Output of a DFT surrogate for possibly hypothetical materials (not first-principles results):

[ML-r2SCAN] Li2O2 [P42/mnm], (201) surface: valence band maximum below the vacuum level = 3.96 eV
[ML-HSE06] CaMgS₄Si [Ama2]: predicted band-gap energy = 4.08 eV
[ML-r²SCAN+rVV10] Ba₆CuN₂ [C2/m]: predicted band-gap energy = 0.00 eV
[ML-r2SCAN] Ag16Hg7MgGe8O32 [P1]: ΔEf = -0.89 eV atom⁻¹
[ML-r²SCAN+rVV10 with HSE06 band edges] BaAgSb [P63/mmc], La on Ag's site (remark: further charges may be stable): (+1/0) defect level above the top of the valence band = 0.41 eV
[ML-HSE06] Pb2SiO2S2 [P21/m]: predicted band-gap energy = 2.63 eV
[ML-r²SCAN+rVV10] film of hexagonal C (0001) on TiSi₂ (001) (Cmcm), coincidence cell 4 (remark: this method failed a lab check): interfacial work of separation = 0.35 J/m^2
[ML-r²SCAN0] SrIF7 [P21/m]: ΔEf = -2.60 eV atom⁻¹
[ML-r²SCAN+rVV10 with HSE06 band edges] interface between Fe (110) and Sr₂TiO₄ (001): n-SBH = 0.04 eV
[ML-r²SCAN+rVV10 with HSE06 band edges] monolayer PdS2 on Re(10-10) (remark: this method failed a lab check): n-SBH = 1.22 eV
[ML-r²SCAN+rVV10] CoSi₂ (111) contact to ML antimonene: unrelaxed W_sep = 0.79 J/m^2
[ML-r²SCAN+rVV10 with HSE06 band edges] SrTe (100) on SrSe (100): VBM of SrTe relative to SrSe = 0.65 eV
[ML-r²SCAN+rVV10 with HSE06 band edges] SrCuAs (0001) on Ca₂ZnN₂ (001): VBM of SrCuAs relative to Ca₂ZnN₂ = 1.26 eV
[ML-PBEsol] La3PrGe8Ru2 [P3m1]: shear modulus G = 46.1 GPa
[ML-r2SCAN] Ta3Cr2Ru [P4/mmm]: predicted band-gap energy = 0.00 eV
[ML-r²SCAN+rVV10 with HSE06 band edges] AsCuGa₂Te₂ [I-4m2], Ge dopant on a Ga site (remark: further charges may be stable): (+1/0) defect level above the top of the valence band = 0.77 eV
[ML-r2SCAN] K2CaZr(Ge2O4)4·8H2O [I-4]: shear modulus G = 17.0 GPa
[ML-r2SCAN] ZrW₂/AlAs (110) metal-semiconductor junction: interfacial energy γ = 0.74 J/m^2
[ML-r2SCAN] CuGa₃Mg₂Zn₃ [P-62m]: plasma frequency ωp = 6.60 eV
[ML-PBEsol] YTiAsO [P4/nmm]: ρ(300 K) = 56 μΩ cm
[ML-r²SCAN+rVV10 with HSE06 band edges] GaAs (110) on Ba₃As₂O₈ (01-12): VBM of GaAs relative to Ba₃As₂O₈ = 3.80 eV
[ML-HSE06 with spin-orbit coupling where it matters, over all directions] BeLiP [P6₃mc]: electron band mass = 0.39 m₀
[ML-r2SCAN] Ba₃YZn [Pm-3m]: plasma frequency ωp = 2.15 eV
[ML-r²SCAN with HSE06's shift] a-Zn₀.₅₄Al₀.₂₆Mg₀.₂O₁.₁₃ (remark: a learned potential made the glass; this method failed a lab check): predicted Tauc bandgap Eg = 3.14 eV
[ML-r2SCAN] Ti4Mg3 [P6/mmm], Mg and Ti on each other's sites, charge: 0: energy cost of swapping two nearby atoms = 0.74 eV
[ML-r²SCAN with HSE06 band edges] RuO₂/GaN (10-10) metal-semiconductor junction (remark: this method failed a lab check): n-SBH = 1.52 eV
[ML-r²SCAN+rVV10] chalcopyrite MgSb₂Sn, Sn and Mg on each other's sites, charge: 0: energy cost of swapping two nearby atoms = 0.60 eV
[ML-r2SCAN] Co₀.₅₈Fe₀.₂₇P₀.₁₅ amorphous alloy (remark: a learned potential made the glass): E_form = -0.08 eV atom⁻¹
[ML-r2SCAN] Ba₅O₁₅ScTi₄ [Cm], Sc and Ti on each other's sites, charge: 0: energy cost of swapping two nearby atoms = -0.25 eV
[ML-r2SCAN] amorphous SiO₂/HfO₂ with a mixed-oxide dipole layer (75% Gd, 25% Sm) (remark: a learned potential made the glass; this method failed a lab check; the HfO2 is largely crystalline): ΔVT = -0.461 V
[ML-r2SCAN] LaY6VAu2 [Imm2], (010) surface: vacuum work function = 2.95 eV
[ML-r2SCAN] Ga₄O₈RaSr [Imm2], Ra and Sr on each other's sites, charge: 0: energy cost of swapping two nearby atoms = 0.56 eV